Q: What does ML-r2SCAN meta-GGA give for VIr2 (space group Pnma)?
A: The modulus of rigidity (G) is 157 GPa.